Surrogate-model predictions for known or invented materials.

With ML-r2SCAN, we obtain for bismuth diselenide (BiSe2) in P2_1/c (at T = 300 K) an isotopically pure lattice thermal conductivity of 0.94 W/(m K).
With ML-r2SCAN, we obtain for Na6ZrInCuSi2Te10 in Ibca a mean lattice thermal conductivity with one isotope of each element at 300 K by the Boltzmann equation in r2SCAN of 0.38 W/(m K).
Calculations on Cu3Ga2Al9O18 in P-1 (at T = 300 K) with ML-r2SCAN yield an isotopically pure lattice thermal conductivity of 10.9 W/(m K).
With ML-r2SCAN+U, we obtain for AgMnFeO4 in P2/m (at 300 K) an isotopically pure lattice thermal conductivity of 12.3 W/(m K).
Calculations on CdPd4O5 in I-4m2 with ML-r2SCAN yield a mean lattice thermal conductivity with one isotope of each element at 300 K by the Boltzmann equation in r2SCAN of 28.4 W/(m K).
With ML-r2SCAN+rVV10, we obtain for Mg2In2Te5 in P-3m1 (at T = 300 K) an isotopically pure lattice thermal conductivity of 1.74 W/(m K).
Calculations on Zn3Cd3Se2S4 in P2/m with ML-r2SCAN+rVV10 yield a mean lattice thermal conductivity with one isotope of each element at 300 K by the Boltzmann equation in r2SCAN of 4.7 W/(m K).
With ML-r2SCAN, we obtain for AlRhF6 in R-3 (at T = 300 K) an isotopically pure lattice thermal conductivity of 20.7 W/(m K).
With ML-r2SCAN, we obtain for Ba29MoO32 in Cmmm a mean lattice thermal conductivity with one isotope of each element at 300 K by the Boltzmann equation in r2SCAN of 1.41 W/(m K).
Calculations on Tl3CoNi7O17 in P-6 (at T = 300 K) with ML-r2SCAN+U yield an isotopically pure lattice thermal conductivity of 13.2 W/(m K).
With ML-r2SCAN+rVV10, we obtain for Li2HgGeTe4 in I-4 a mean lattice thermal conductivity with one isotope of each element at 300 K by the Boltzmann equation in r2SCAN of 1.12 W/(m K).
With ML-r2SCAN, we obtain for NaGdTe2 in R-3m (at T = 300 K) an isotopically pure lattice thermal conductivity of 2.40 W/(m K).
Calculations on AgNpSbS4 in Imma (temperature: 300) with ML-r2SCAN+rVV10 yield a mean lattice thermal conductivity with one isotope of each element at 300 K by the Boltzmann equation in r2SCAN of 1.41 W/(m K).
Calculations on MgTi2O5 in C2/c (at 300 K) with ML-r2SCAN yield an isotopically pure lattice thermal conductivity of 7.4 W/(m K).
With ML-r2SCAN, we obtain for Ti3Ni4Sb4 in I-42m (temperature: 300) a mean lattice thermal conductivity with one isotope of each element at 300 K by the Boltzmann equation in r2SCAN of 11.4 W/(m K).
Calculations on Cs2MgGeTe4 in Fddd (temperature: 300) with ML-r2SCAN+rVV10 yield a mean lattice thermal conductivity with one isotope of each element at 300 K by the Boltzmann equation in r2SCAN of 0.36 W/(m K).
With ML-r2SCAN+U, we obtain for magnesium metavanadate (MgV2O6) in Pbca (at T = 300 K) an isotopically pure lattice thermal conductivity of 3.7 W/(m K).
With ML-r2SCAN+rVV10, we obtain for Ag2YAlSe4 in Pmn2_1 (at T = 300 K) an isotopically pure lattice thermal conductivity of 0.43 W/(m K).
With ML-r2SCAN, we obtain for Ca4GeS5 in I4 (at T = 300 K) an isotopically pure lattice thermal conductivity of 2.45 W/(m K).
With ML-r2SCAN+U, we obtain for Ba6CoTa2C12 in C2/c (at 300 K) an isotopically pure lattice thermal conductivity of 2.54 W/(m K).
Calculations on YAgSiS4 in P2_1/m (at T = 300 K) with ML-r2SCAN+rVV10 yield an isotopically pure lattice thermal conductivity of 0.85 W/(m K).
With ML-r2SCAN+rVV10, we obtain for SrNi3O4 in Pnma (at T = 300 K) an isotopically pure lattice thermal conductivity of 6.9 W/(m K).
Calculations on zinc fluoride (ZnF2) in P4_2/mnm (at T = 300 K) with ML-r2SCAN yield an isotopically pure lattice thermal conductivity of 8.0 W/(m K).
With ML-r2SCAN, we obtain for ScAl2F9 in P-3m1 (at 300 K) an isotopically pure lattice thermal conductivity of 7.1 W/(m K).
Calculations on NaLi4Ga2Ge4BiO15 in P1 with ML-r2SCAN yield a mean lattice thermal conductivity with one isotope of each element at 300 K by the Boltzmann equation in r2SCAN of 2.17 W/(m K).
Calculations on silver gallium telluride (AgGaTe2) in Pna2_1 (temperature: 300) with ML-r2SCAN+rVV10 yield a mean lattice thermal conductivity with one isotope of each element at 300 K by the Boltzmann equation in r2SCAN of 1.37 W/(m K).
With ML-r2SCAN, we obtain for Sc3GaTe6 in Cmcm a mean lattice thermal conductivity with one isotope of each element at 300 K by the Boltzmann equation in r2SCAN of 1.91 W/(m K).
With ML-r2SCAN+rVV10, we obtain for CsCoNpSe3 in Cmcm (at T = 300 K) an isotopically pure lattice thermal conductivity of 1.95 W/(m K).
With ML-r2SCAN, we obtain for Mg5As4Te in Cmc2_1 (temperature: 300) a mean lattice thermal conductivity with one isotope of each element at 300 K by the Boltzmann equation in r2SCAN of 1.75 W/(m K).
With ML-r2SCAN, we obtain for Mg3Tl3Ga5Mo3O24 in I-4m2 a mean lattice thermal conductivity with one isotope of each element at 300 K by the Boltzmann equation in r2SCAN of 2.29 W/(m K).
Calculations on Na2ScO2F in P-3m1 (temperature: 300) with ML-r2SCAN yield a mean lattice thermal conductivity with one isotope of each element at 300 K by the Boltzmann equation in r2SCAN of 7.0 W/(m K).
Calculations on Hf2BeNiF12 in Pbca (at T = 300 K) with ML-r2SCAN+U yield an isotopically pure lattice thermal conductivity of 1.91 W/(m K).